Learned estimates of DFT results for real and hypothetical materials:

Q: What does ML-HSE06 with spin–orbit coupling give for GaAs/Si0.78125Ge0.15625Sn0.0625 on GaAs(001) (remark: this method failed a lab check)?
A: The hole barrier from GaAs into Si0.78125Ge0.15625Sn0.0625 is -0.08 eV.